{"formula": "La2Pt5Sn3", "sg": "Ibam", "xc": "ML-r2SCAN meta-GGA", "interband imaginary permittivity ε″ at 5 eV": 8.23}
{"formula": "Ag2Ga5", "sg": "C2/m", "xc": "ML-r2SCAN meta-GGA", "interband imaginary permittivity ε″ at 5 eV": 2.81}
{"formula": "Ca2CuSbP", "sg": "Cmc21", "xc": "ML-r²SCAN+rVV10", "interband imaginary permittivity ε″ at 5 eV": 7.79}
{"formula": "TaNb6Mo5", "sg": "Cmmm", "xc": "ML-r2SCAN meta-GGA", "interband imaginary permittivity ε″ at 5 eV": 20.4}
{"formula": "Ni3AlSi2", "sg": "P6/mmm", "xc": "ML-r2SCAN meta-GGA", "interband imaginary permittivity ε″ at 5 eV": 10.0}
{"formula": "Mg2TiPd3", "sg": "P4/mmm", "xc": "ML-r2SCAN meta-GGA", "interband imaginary permittivity ε″ at 5 eV": 6.77}
{"formula": "Ti3S2", "sg": "Aem2", "xc": "ML-r2SCAN meta-GGA", "interband imaginary permittivity ε″ at 5 eV": 7.42}
{"formula": "Ca6AgAu", "sg": "Amm2", "xc": "ML-r2SCAN meta-GGA", "interband imaginary permittivity ε″ at 5 eV": 3.05}
{"formula": "BaMg2ZnGa", "sg": "I4mm", "xc": "ML-r2SCAN meta-GGA", "interband imaginary permittivity ε″ at 5 eV": 3.67}
{"formula": "Mn9Al2Ni8Ir12", "sg": "I4/mmm", "xc": "ML-r2SCAN meta-GGA", "interband imaginary permittivity ε″ at 5 eV": 7.72}
{"formula": "K2IrCl6", "sg": "R32", "xc": "ML-r²SCAN+rVV10", "interband imaginary permittivity ε″ at 5 eV": 1.75}
{"formula": "FePdPt6", "sg": "P4/mmm", "xc": "ML-r2SCAN meta-GGA", "interband imaginary permittivity ε″ at 5 eV": 4.97}